Surrogate-model predictions

## 2H-MoS2, Nb_Mo-Re_Mo complex
estimated HSE06 results
binding energy (positive if they attract) (Fermi level at the valence band's top): 0.35 eV